Estimates, from a fitted model

Columns: ML-estimated formation enthalpy [eV/atom]; ML-estimated atomic volume [Å³]
Fe2Se3 -0.35 18.20
Ce2LaHg9 -0.45 24.6
Eu₂Rh₃ -0.51 19.35
NiGa₃ -0.31 15.43
ScV₂ -0.02 17.24
TaB₅ -0.32 8.19
YAgO2 -2.53 16.37
Ru0.75Sn0.25 0.02 15.05
CuCl₃ -0.59 23.8
orthorhombic FeCrO₄ (#60) -1.72 12.21
Ba₂SrMoO₆ -2.85 15.65
Si₂.₉₅₅₄B₁.₂₆₆₆C -0.03 12.05
ScAlB2O6 -3.23 8.86
NaCrH₂PO₅ -2.05 10.14
TaF₄ -3.08 12.97
ClB₄ -0.46 10.43
S₆Sc₅ -2.21 18.73
LuMg10Mn2Rh4 -0.33 18.39
Sm₆ZnCuP₂O₁₆ -3.20 12.92
ZnTeO₄ -1.38 11.24
Cu₂O₃Sn -1.14 12.92
OsS4 -0.29 20.9
LaPd₂ -0.85 19.66
K₂Rb₃SeO₁₄ -0.88 17.52